Al2SnAs2 (P21/c)
functional: ML-hybrid DFT (HSE06)
predicted bandgap: 0.20 eV